Estimated by a model fitted to DFT

Q: What does estimated r²SCAN+rVV10 give for P63mc GaN(11-20) on R-3m RbLaO2(10-14)?
A: The work of separation is 1.54 J/m².

Task: estimate the estimated r²SCAN+rVV10 result for WS2(0001) (P63/mmc) on SrIn2O4(001) (Pnma).
Answer: work of separation 0.47 J/m²

Task: estimate the estimated r²SCAN+rVV10 result for Nb5N6(0001) (P63/mcm) on YNi2(111) (Fd-3m).
Answer: work of separation 4.53 J/m²

Task: estimate the estimated r²SCAN+rVV10 result for I4/mmm MoSi2(001) on Pm-3m TmIn3(100).
Answer: work of separation 2.57 J/m²

Q: What does estimated r²SCAN+rVV10 give for Pt2Si(112) (I4/mmm) on Os(10-11) (P63/mmc)?
A: The work of separation is 4.42 J/m².

Q: What does estimated r²SCAN+rVV10 give for Cd(0001) on C(110) (diamond structure) (remark: this method failed its lab check)?
A: The work of separation is 1.56 J/m².

Q: What does estimated r²SCAN+rVV10 give for Pna21 BeSiN2(100) on Pnma GeS(100)?
A: The work of separation is 1.25 J/m².

Q: What does estimated r²SCAN+rVV10 give for Fm-3m ThGe(100) on Fm-3m KI(100) (remark: this method failed a lab check: work of separation)?
A: The work of separation is 0.34 J/m².

Task: estimate the estimated r²SCAN+rVV10 result for ZrGe2(021) (Cmcm) on Pt(111) (Fm-3m).
Answer: work of separation 3.55 J/m²

Q: What does estimated r²SCAN+rVV10 give for MnSb(10-11) (P63/mmc) on W2C(010) (Pbcn)?
A: The work of separation is 3.21 J/m².

Q: What does estimated r²SCAN+rVV10 give for Sr3P4(010) (Fdd2) on PbZrO3(011) (Pbam)?
A: The work of separation is 1.24 J/m².

Task: estimate the estimated r²SCAN+rVV10 result for I4/mcm Ni2B(101) on P63/mcm Hf5Ge3(0001).
Answer: work of separation 4.14 J/m²

Task: estimate the estimated r²SCAN+rVV10 result for ThRh3(100) (Pm-3m) on SrUO4(01-12) (R-3m) (remark: this method failed a lab check: work of separation).
Answer: work of separation 1.64 J/m²

Q: What does estimated r²SCAN+rVV10 give for SrHg(100) (Pm-3m) on Ga(111) (Cmce)?
A: The work of separation is 1.93 J/m².

Q: What does estimated r²SCAN+rVV10 give for Pm-3m LaAlO3(110) on Pnma LaFeO3(100)?
A: The work of separation is 3.5 J/m².

Q: What does estimated r²SCAN+rVV10 give for CuAlS2(110) (I-42d) on AlSb(110) (F-43m)?
A: The work of separation is 0.5 J/m².